# ML estimates for possibly hypothetical materials

According to ML-HSE06, the (011̄2) face of rhombohedral WO₃ (tungsten trioxide) [R3̄c] (from the bulk band edges) has an electron affinity χ of 7.1 eV.